- a-Hf0.9Be0.1O1.9/GaN heterojunction: ML-r2SCAN with hybrid band edges (remark: a learned potential made the glass; this method failed a lab check) conduction band offset of Hf0.9Be0.1O1.9 with respect to GaN 1.93 eV
- perovskite CaSnO3 (010)/CeO2 (110) interface: ML-r2SCAN+rVV10 with HSE06 band edges valence band offset of CaSnO3 with respect to CeO2 -0.09 eV
- BiBP2O7F2 (space group P21/c): ML-r²SCAN formation enthalpy -2.39 eV/atom
- AlPd2Mg (space group Fm-3m), (331)-oriented surface: ML-r²SCAN WF 4.13 eV
- RuNi2CaO6 (space group R3): ML-r2SCAN+U m_h* 5.8 m0
- Zn2SnO4 (100) [spinel (110)]/orthorhombic BaTiO3 (010) interface: ML-r2SCAN+rVV10 with HSE06 band edges valence band offset of Zn2SnO4 with respect to BaTiO3 0.20 eV
- Rb2ScNbGeBr12 (space group P-1): ML-r2SCAN+rVV10 m_h* 4.3 m0
- Po2Te11W12S13 (space group P-1): ML-r2SCAN+D4 modulus of rigidity 26.1 GPa